Machine-learning estimates, not calculations

formula & functional & remark & result \\
\hline
Im$\bar{3}$m Ta (111) on Pm$\bar{3}$m Ni$_3$Si (111) & ML-estimated r2SCAN+rVV10 & - & separation work 4.64 J/m2 \\
P$\bar{6}$2m Pd$_2$Ge (10$\bar{1}$0) on P2$_1$/c HfO$_2$ (11$\bar{1}$) & ML-estimated r2SCAN+rVV10 & this method failed a lab check: work of separation & separation work 1.15 J/m2 \\
Al (111) on top of TiC (110) & ML-estimated r2SCAN+rVV10 & this method has passed no lab check, and failed one on pairs that react & ideal work of separation (W$_{sep}$) 3.76 J/m2 \\
Y (0001) on top of La$_2$SiO$_5$ (100) & ML-estimated r2SCAN+rVV10 & this method failed a lab check: a work of adhesion's change between two substrates & ideal work of separation (W$_{sep}$) 1.42 J/m2 \\
Fm-3m Cu(110) on I4/mcm Ta2Ni(110) & ML-estimated r2SCAN+rVV10 & - & separation work 4.38 J/m2 \\
Pm$\bar{3}$m AuZn (111) on F$\bar{4}$3m BeTe (110) & ML-estimated r2SCAN+rVV10 & this method failed a lab check: work of separation & separation work 0.77 J/m2 \\
Al (111) on top of Y$_2$Si$_2$O$_7$ (110) & ML-estimated r2SCAN+rVV10 & this method failed a lab check: a work of adhesion's change between two substrates & ideal work of separation (W$_{sep}$) 1 J/m2 \\
Fm$\bar{3}$m CoSi$_2$ (111) on Fd$\bar{3}$m ZrW$_2$ (111) & ML-estimated r2SCAN+rVV10 & - & separation work 4.68 J/m2 \\
Pm$\bar{3}$n V$_3$Ge (110) on F$\bar{4}$3m ScAuSn (110) & ML-estimated r2SCAN+rVV10 & this method failed a lab check: work of separation & separation work 3.34 J/m2 \\
Pmmn TaNi$_3$ (001) on R$\bar{3}$c NaNO$_3$ (0001) & ML-estimated r2SCAN+rVV10 & this method failed a lab check: work of separation & separation work 1.56 J/m2 \\
Fm$\bar{3}$m Al (100) on Cmcm SnSe (111) & ML-estimated r2SCAN+rVV10 & this method failed a lab check: work of separation & separation work 0.88 J/m2 \\
P6$_3$mc MoN (10$\bar{1}$0) on Pm$\bar{3}$m LuMg (100) & ML-estimated r2SCAN+rVV10 & - & separation work 3.56 J/m2 \\
C2/c CaGa$_4$O$_7$ (110) on R$\bar{3}$c InF$_3$ (11$\bar{2}$0) & ML-estimated r2SCAN+rVV10 & - & separation work 1.95 J/m2 \\
Pnma GdScO$_3$ (001) on Fm$\bar{3}$m NaI (110) & ML-estimated r2SCAN+rVV10 & - & separation work 0.48 J/m2 \\
Fd$\bar{3}$m YPt$_2$ (100) on F$\bar{4}$3m CuCl (100) & ML-estimated r2SCAN+rVV10 & this method failed a lab check: work of separation & separation work 2.73 J/m2 \\
Pm$\bar{3}$m SrHg (111) on I4/mmm Ba$_2$ZnN$_2$ (001) & ML-estimated r2SCAN+rVV10 & this method failed a lab check: work of separation & separation work 0.85 J/m2 \\
Zr (0001) on top of SrHfO$_3$ (001) & ML-estimated r2SCAN+rVV10 & this method failed a lab check: a work of adhesion's change between two substrates & ideal work of separation (W$_{sep}$) 2.15 J/m2 \\
Fm$\bar{3}$m Na$_2$Te (110) on I4/mmm Ba$_4$Sb$_2$O (001) & ML-estimated r2SCAN+rVV10 & - & separation work 0.42 J/m2 \\
P4/mmm FeNi(100) on P-6m2 LiPd(10-11) & ML-estimated r2SCAN+rVV10 & - & separation work 2.92 J/m2 \\
Cmcm Pd$_3$S (001) on F$\bar{4}$3m CdSe (110) & ML-estimated r2SCAN+rVV10 & this method failed a lab check: work of separation & separation work 1.26 J/m2 \\
R-3c Ga2O3(10-11) on Fm-3m K2PdCl6(100) & ML-estimated r2SCAN+rVV10 & - & separation work 0.33 J/m2 \\
Fm$\bar{3}$m Pd (111) on R$\bar{3}$m RbSmSe$_2$ (10$\bar{1}$1) & ML-estimated r2SCAN+rVV10 & this method failed a lab check: work of separation & separation work 1.09 J/m2 \\
Pnnm PtGe$_2$ (101) on Pnma GeSe (100) & ML-estimated r2SCAN+rVV10 & this method failed a lab check: work of separation & separation work 0.71 J/m2 \\
P6$_3$/mmc Ho (0001) on Fm$\bar{3}$m BaF$_2$ (110) & ML-estimated r2SCAN+rVV10 & this method failed a lab check: work of separation & separation work 0.95 J/m2 \\